Surrogate-model predictions

| crystal | symmetry | system | method | remark | acceptor ionization energy (0/1−) [eV] |
|---|---|---|---|---|---|
| monoclinic HfO2 | P21/c | Be on Hf's site next to In on Hf's site | surrogate HSE06 | shallow levels aren't counted | 1 |